{"compound": "largely disordered HfSr/a-ZrO2 gate stack, with 2 interfacial O atoms per nm²", "method": "ML-r²SCAN", "remark": "a learned potential made the glass", "work of adhesion Wad for rigid separation [J/m^2]": 4.22}
{"compound": "In4CdP4Se", "space_group": "R3m", "method": "ML-r²SCAN", "directionally averaged lattice thermal conductivity κl at room temperature for a monoisotopic composition (Peierls–Boltzmann equation, r2SCAN) [W m⁻¹ K⁻¹]": 14.6}
{"compound": "As3Fe4", "space_group": "I4/mmm", "system": "Fe–As exchange defect, charge: 0", "method": "ML-r²SCAN", "total energy change on exchanging the positions of two nearby atoms [eV]": 2.95}
{"compound": "glassy In0.72N0.08H0.2 (ρ = 2.355 g/cm³)", "method": "ML-r2SCAN+rVV10", "remark": "a learned potential made the glass", "energy of formation ΔEf [eV/atom]": 0.04}
{"compound": "CaPaMo2O8", "space_group": "I-4", "method": "ML-r2SCAN+U", "mh [m₀]": 4.6}
{"compound": "Y2Si3O9", "space_group": "P6_3/m", "system": "Y–Si exchange defect, charge: 0", "method": "ML-r²SCAN", "total energy change on exchanging the positions of two nearby atoms [eV]": 4.47}
{"compound": "MnY4OTe6", "space_group": "P6_3mc", "system": "neutral O-site vacancy (V_O), O-rich", "method": "ML-r²SCAN", "E_form [eV]": 6.40}
{"compound": "As (arsenic)", "space_group": "P6_3/mmc", "system": "Co as a dilute alloying solute", "method": "ML-r2SCAN+rVV10", "solution energy relative to the elemental solute [eV]": 1.03}
{"compound": "WV2O6", "space_group": "P-31m", "method": "ML-r2SCAN+U", "remark": "without LO-TO splitting", "highest phonon wavenumber at q = 0 (without LO–TO splitting) [cm⁻¹]": 776}
{"compound": "YInO3/BiAl0.5Sc0.5O3 on Ba0.5Pb0.5TiO3(001)", "method": "an ML model of a dielectric-dependent hybrid+SOC", "remark": "this method failed a lab check", "hole barrier from YInO3 into BiAl0.5Sc0.5O3 [eV]": -0.54}
{"compound": "Ag5Cu", "space_group": "P4/mmm", "system": "neutral Cu-site vacancy (V_Cu), Cu-rich", "method": "ML-r²SCAN", "E_form [eV]": 0.48}
{"compound": "MnNi4MgO8", "space_group": "P-1", "method": "ML-r2SCAN+U", "shear modulus [GPa]": 88}